formula; symmetry; functional; elastic constant C12 [GPa]
orthorhombic RaLaFe2O5; Pmma, orthorhombic; ML-DFT-r2SCAN; 114
BaPdZn; I4; ML-DFT-r2SCAN; 31